Learned estimates of DFT results for real and hypothetical materials (not calculations)

ML-r2SCAN+rVV10 run on Tl2Ti3Te9 (C2/m) finished: formation energy from the elements = -0.6 eV/atom
ML-r²SCAN run on HfO2 with a largely disordered HfSr metal gate, with 7 O/nm² at the interface (remark: a learned potential made the glass; this method failed a lab check) finished: effective metal work function = 3.3 eV
ML-r²SCAN run on MgNiSi2P4 (I-4), at 300 K finished: isotope-pure lattice thermal conductivity (LTC) = 16 W m⁻¹ K⁻¹
ML-HSE run on Zr2FePtN4 (P3m1), Li_Pt (remark: further charges may be stable) finished: E(−1/0) - E_VBM = 0.2 eV
ML-r²SCAN run on Pd2Ga3 (P-3m1), Ga and Pd on each other's sites, charge: 0 finished: formation energy of a close antisite pair = 1.5 eV
ML-r²SCAN run on Y2Ir3C5 (Cmc21), (110) surface plane finished: surface energy = 1.6 J/m2
ML-r2SCAN+rVV10 run on amorphous Y0.47Si0.47Al0.06O1.735 (remark: a learned potential made the glass) finished: dens. = 3.9 g/cm^3
ML-HSE06 + SOC run on interface of In0.1875Al0.0625Ga0.75As with CdS grown on GaAs(001) (remark: this method failed a lab check) finished: conduction band offset (CdS relative to In0.1875Al0.0625Ga0.75As) = -0.5 eV